an ML model of the study of adsorption in HSE06+D4 (starting from r2SCAN's structures) predicts that V7In22Ga7(001) [C2/m, monoclinic] has a F adsorption energy (HSE06+D4) of -0.7 eV.

an ML model of the study of adsorption in HSE06+D4 (starting from r2SCAN's structures) predicts that Sc3MnO8(10-10) [P63mc, hexagonal] has an OH adsorption energy (HSE06+D4) of 1.1 eV.

an ML model of the study of adsorption in HSE06 (starting from r2SCAN's structures) predicts that RuCuZnSn(110) [F-43m, cubic] has an adsorption energy E_ads of OH calculated with the HSE06 hybrid functional of 0.1 eV.

an ML model of the study of adsorption in HSE06+D4 (starting from r2SCAN's structures) gives Nb3Fe2CoTc3C3(210) [Fd-3m, cubic] a S adsorption energy (HSE06+D4) of -3.2 eV.

an ML model of the study of adsorption in HSE06 (starting from r2SCAN's structures) predicts that CdAl4As4Se(11-20) [R3m, rhombohedral] has a N adsorption energy (HSE06) of 1.0 eV.

ML-BEEF-vdW, on RPBE's structures predicts that the (11-1) surface of Ti5VAs3 [C2/m] has an energy of adsorption Ead of hydrogen at the BEEF-vdW level of -1.1 eV.

ML-RPBE predicts that GaIrIn6(001) [Cmmm, orthorhombic] has a DFT-RPBE adsorption energy E_ads of H of 0.1 eV.

an ML model of the study of adsorption in HSE06+D4 (starting from r2SCAN's structures) gives ScNb3O6(11-1) [C2/m, monoclinic] a CH3 adsorption energy (HSE06+D4) of 0.1 eV.